| formula | symmetry | theory | result |
|---|---|---|---|
| trigonal GeSi7S16 | P3121, trigonal | ML-r2SCAN meta-GGA | max. phonon frequency 623 cm⁻¹ |
| monoclinic PdSbSe4 | P2/m, monoclinic | ML-r²SCAN+rVV10 | imaginary dielectric function ε2 (interband only) at 3 eV 14.0 |